monoclinic Ti25Se16 (space group Pm, monoclinic) by ML-DFT-r2SCAN → bulk modulus 96 GPa